{"formula": "LaSbO3", "sg": "Pc", "xc": "ML-r2SCAN", "cohesive energy [eV/atom]": 5.6}
{"formula": "CsRb3Bi3SbO12", "sg": "Imma", "xc": "ML-r2SCAN", "cohesive energy [eV/atom]": 3.8}
{"formula": "KAsH2S2", "sg": "#15", "xc": "ML-r2SCAN", "cohesive energy [eV/atom]": 2.8}
{"formula": "KAg2VS4", "sg": "#121", "xc": "ML-r²SCAN+rVV10", "cohesive energy [eV/atom]": 3.8}